Machine-learning estimates, not calculations

Crystal & Theory & Remark & Work of separation [J/m²] \\
\hline
YPt3(100)/K2Te(111) & estimated r2SCAN+rVV10 & this method failed a lab check: work of separation & 1.12 \\
YCuS2(100)/LaCuOSe(102) & estimated r2SCAN+rVV10 & - & 0.94 \\
Ni(111) deposited on PbF2(110) & estimated r2SCAN+rVV10 & this method failed a lab check: a work of adhesion's change between two substrates & 0.74 \\
P21/m TaSe3(001) on Fm-3m ThO2(110) & estimated r2SCAN+rVV10 & this method failed a lab check: work of separation & 0.63 \\
Y2BiO2(101)/NaYS2(0001) & estimated r2SCAN+rVV10 & this method failed a lab check: work of separation & 1.26 \\
ScSb(100)/Sr2Nb2O7(010) & estimated r2SCAN+rVV10 & this method failed a lab check: work of separation & 0.52 \\
ZrRh3(110)/AgCd2GaS4(100) & estimated r2SCAN+rVV10 & this method failed a lab check: work of separation & 2.26 \\
InTe(110)/MgRh2O4(110) & estimated r2SCAN+rVV10 & this method failed a lab check: work of separation & 2.35 \\
tetragonal MoO2(101)/CrB4(100) & estimated r2SCAN+rVV10 & - & 3.48 \\
Fm-3m LaBi(100) on I4/m Nb4N5(001) & estimated r2SCAN+rVV10 & - & 1.53 \\
HoTe(100)/Ca4As2O(001) & estimated r2SCAN+rVV10 & this method failed a lab check: work of separation & 0.59 \\
I41/amd Sn(100) on F-43m GaP(110) & estimated r2SCAN+rVV10 & this method failed a lab check: work of separation & 0.81 \\
Fe4N(100)/FeSn(0001) & estimated r2SCAN+rVV10 & - & 4.5 \\
Pm-3m HfIr3(111) on Pm-3m Fe4N(111) & estimated r2SCAN+rVV10 & - & 5.67 \\
MgGeP2(001)/CaI2(0001) & estimated r2SCAN+rVV10 & - & 0.19 \\
TaP(001)/BaHfN2(001) & estimated r2SCAN+rVV10 & this method failed a lab check: work of separation & 1.66 \\